Crystal & Method & Remark & Result \\
\hline
amorphous Sb14Si12Se74 & ML-HSE06 hybrid DFT & a learned potential made the glass & predicted gap without tail states 2.01 eV \\
glassy As9Sb29Te13Se49 & ML-r2SCAN+D3 & a learned potential made the glass & predicted gap without tail states 1.30 eV \\
glassy Ge34Si13As22S31 & ML-r2SCAN+D3 & a learned potential made the glass & predicted gap without tail states 1.47 eV \\
glassy (SrO)0.448(SiO2)0.322(Al2O3)0.149(TiO2)0.08 & ML-HSE06 hybrid DFT & a learned potential made the glass & predicted band gap (tail states included) 5.03 eV \\
amorphous Si60Sc25Al15 oxynitride with 34% N & ML-r2SCAN meta-GGA & a learned potential made the glass & predicted band gap (tail states included) 3.15 eV \\
glassy Al12As22S66 & ML-r2SCAN+D3 & a learned potential made the glass & predicted gap without tail states 2.01 eV \\
glassy Ga13Ge26Sb15Te46 & ML-r2SCAN+D3 & a learned potential made the glass & predicted gap without tail states 1.06 eV \\
amorphous Ge19As7Ga7Se36S31 & ML-r2SCAN+D3 & a learned potential made the glass & predicted gap without tail states 1.88 eV \\
amorphous As51Al49 oxynitride with 7% N & ML-r2SCAN meta-GGA & a learned potential made the glass & predicted band gap (tail states included) 3.18 eV \\
glassy (SiO2)0.825(MgO)0.116(Sc2O3)0.058 & ML-r2SCAN meta-GGA & a learned potential made the glass & predicted band gap (tail states included) 4.44 eV \\
glassy Ga40As35Sb12Te13 & ML-HSE06 hybrid DFT & a learned potential made the glass & predicted gap without tail states 1.62 eV \\
amorphous Sb30Ge12Ga7Se51 & ML-HSE06 hybrid DFT & a learned potential made the glass & predicted gap without tail states 1.74 eV \\